Surrogate-model predictions for known or invented materials.

amorphous 77ZrO₂·12HfO₂·11TiO₂; ML-r2SCAN (remark: a learned potential made the glass); DC dielectric constant 23.8
amorphous 77Al₂O₃·23BaO; ML-r2SCAN (remark: a learned potential made the glass); DC dielectric constant 9.1
amorphous Zn72In20W8 oxide; ML-r2SCAN (remark: a learned potential made the glass); DC dielectric constant 15.0
amorphous 38.9Ta₂O₅-47.2MgO-13.9SiO₂ (mol%); ML-r2SCAN (remark: a learned potential made the glass); DC dielectric constant 14.2
amorphous 45Bi₂O₃-33Nb₂O₅-16.5TiO₂-5.5Al₂O₃ (mol%); ML-r2SCAN (remark: a learned potential made the glass); DC dielectric constant 26.9
amorphous Hf68Al26K6 oxynitride with 6% N; ML-r2SCAN (remark: a learned potential made the glass); DC dielectric constant 16.1
amorphous Ga₄₁Ge₇Se₅₂; ML-r2SCAN (remark: a learned potential made the glass); DC dielectric constant 13.1
amorphous 62.6La₂O₃·32.5SiO₂·4.9SnO₂; ML-r2SCAN (remark: a learned potential made the glass); DC dielectric constant 21.5
amorphous 49.3Ta₂O₅-50.7TiO₂ (mol%); ML-r2SCAN (remark: a learned potential made the glass); DC dielectric constant 22.0
amorphous 54.3TeO₂-37ZrO₂-8.7Y₂O₃ (mol%); ML-r2SCAN (remark: a learned potential made the glass); DC dielectric constant 18.0
amorphous 78PbO·22ZrO₂; ML-r2SCAN (remark: a learned potential made the glass); DC dielectric constant 20.7
amorphous 33.1Al₂O₃-47.9SnO₂-7.7Ga₂O₃-11.3ZnO (mol%); ML-r2SCAN (remark: a learned potential made the glass); DC dielectric constant 11.6
amorphous 67B₂O₃-33Na₂O (mol%); ML-r2SCAN (remark: a learned potential made the glass); DC dielectric constant 5.33
amorphous 48.5SnO₂-23.5Al₂O₃-20.5In₂O₃-7.6Ga₂O₃ (mol%); ML-r2SCAN (remark: a learned potential made the glass); DC dielectric constant 13.0
amorphous Zr37Hf32Si17La14 oxide; ML-r2SCAN (remark: a learned potential made the glass); DC dielectric constant 18.4
amorphous 43HfO₂-40.7ZrO₂-16.3Al₂O₃ (mol%); ML-r2SCAN (remark: a learned potential made the glass); DC dielectric constant 18.1